Estimated by a model fitted to DFT

At the ML-r²SCAN+rVV10 level, Pm-3n Cr3Si(110) on Fm-3m Cu(111) shows an interface separation energy of 3.9 J/m^2.
According to ML-r²SCAN+rVV10, I4/mmm Ca2ZnN2(001) deposited on Pbca PdS2(001) has an interface separation energy of 0.7 J/m^2.
According to ML-r²SCAN+rVV10, Pbcn Mo2C(010) deposited on P6_3/mmc LiO(0001) (remark: this method failed a lab check: work of separation) has an interface separation energy of 3.2 J/m^2.
At the ML-r²SCAN+rVV10 level, C2/m TaSb2(10-1) deposited on Pm-3m HoTl(100) shows an interface separation energy of 2.4 J/m^2.
At the ML-r²SCAN+rVV10 level, Pnma AlO2H(100) on P63/mmc MoSe2(0001) shows an interface separation energy of 0.3 J/m^2.
According to ML-r²SCAN+rVV10, I4/mmm TaNi2(110) deposited on Cmc2_1 Ag5SbS4(010) (remark: this method failed a lab check: work of separation) has an interface separation energy of 2.5 J/m^2.
At the ML-r²SCAN+rVV10 level, CoAl(110) in contact with LaInO3(001) (orthorhombic perovskite structure) (remark: this method failed a lab check: a work of adhesion's change between two substrates) shows a work of interfacial separation per unit area of 2.3 J/m^2.
At the ML-r²SCAN+rVV10 level, Fm-3m La(111) deposited on Pm-3m YZn(111) shows an interface separation energy of 2 J/m^2.
According to ML-r²SCAN+rVV10, P6_3/mmc BN(0001) deposited on R-3m TlSbTe2(0001) has an interface separation energy of 0.2 J/m^2.
At the ML-r²SCAN+rVV10 level, Fm-3m Al(111) deposited on Fd-3m YPt2(111) shows an interface separation energy of 3.8 J/m^2.
At the ML-r²SCAN+rVV10 level, Im-3m W(110) deposited on Fm-3m NaCl(100) (remark: this method failed a lab check: work of separation) shows an interface separation energy of 0.3 J/m^2.
According to ML-r²SCAN+rVV10, Pnnm Ti2Se(010) deposited on P-3m1 PdTe2(0001) has an interface separation energy of 2.2 J/m^2.